Surrogate-model predictions

Crystal & System & Functional & Binding energy with the Fermi level at the valence band's top [eV] \\
\hline
silicon & O on Si's site next to interstitial Cu & surrogate HSE06 & 0.23 \\